ML estimates for materials that may not exist (not first-principles results).

Formula	Space group	System	Theory	Remark	(0/-1) acceptor level above the valence band [eV]
copper calcium tin selenide Cu2CaSnSe4	C2/c	In(Sn)	ML-r2SCAN with HSE06 band edges	further charges may be stable	0.03
AlZn2AsSe2	Imm2	V(Se)	ML-HSE06	further charges may be stable	1.83
barium titanium oxide Ba4Ti3O10	Fmm2	F(O)	ML-r2SCAN with HSE06 band edges	further charges may be stable	3.97
Rb2CaCd2Ga2Te7	R-3c	Te vacancy	ML-DD-RSH-CAM	further charges may be stable	2.13